Estimated by a model fitted to DFT

Zr(0001)–LiF(001) (rock salt structure) interface; surrogate r²SCAN+rVV10 (remark: this method failed a lab check: a work of adhesion's change between two substrates); work of separation W_sep 0.54 J m-2
Zn(0001)–Zr-terminated SrZrO3(010) (orthorhombic perovskite structure) interface; surrogate r²SCAN+rVV10 (remark: this method failed a lab check: a work of adhesion's change between two substrates); work of separation W_sep 0.81 J m-2